Machine-learning estimates for known or invented materials (not calculations)

According to ML-r²SCAN+rVV10 with HSE06 band edges, lead (001)/lanthanum gallate (100) (orthorhombic perovskite type) has a Φ_Bn of 1.79 eV.

At the ML-r²SCAN+rVV10 with HSE06 band edges level, rhenium (0001)/silica (110) (rutile structure) shows a Φ_Bn of 3.70 eV.